Machine-learning estimates, not calculations

With surrogate HSE06, we obtain for In at a Hf site paired with a Co_i interstitial in polar orthorhombic HfO2 (remark: shallow levels aren't counted) a transition level for -1/-2 relative to the VBM of 5.15 eV.
With ML-predicted HSE06, we obtain for the Zr_B substitutional defect as a nearest neighbour of a single C atom replacing B in c-BN a defect-pair binding energy for C_B(+1) + Zr_B(-1) → C_B–Zr_B(0) of 1.9 eV.
Calculations on the Cr interstitial next to interstitial H in zinc-blende ZnTe with ML-HSE06 (remark: shallow levels aren't counted) yield a (0/-1) level measured from the valence band maximum of 1.4 eV.
Calculations on a complex of As on the In site and a F atom at an interstitial site in cubic InP in F-43m with estimated HSE06 (remark: shallow levels aren't counted) yield a transition level above valence band (0/-1) of 1.09 eV.
With estimated r2SCAN, we obtain for Y(i) [+3] in wurtzite ZnO a hopping barrier for long-range diffusion of 1.06 eV.
With estimated HSE06, we obtain for Ta occupying one Zn site immediately neighbouring a single As atom replacing Zn in zinc-blende ZnSe a binding energy in the neutral charge state of 1.24 eV.
With estimated r2SCAN, we obtain for Zn_int(+1) in Si (diamond-cubic) a diffusion barrier of 0.41 eV.
With surrogate HSE06, we obtain for substitutional F on the O site immediately neighbouring substitutional Re on the Zr site in baddeleyite (ZrO2) an energy released by the reaction F_O(+1) + Re_Zr(0) → F_O–Re_Zr(+1) of -0.01 eV.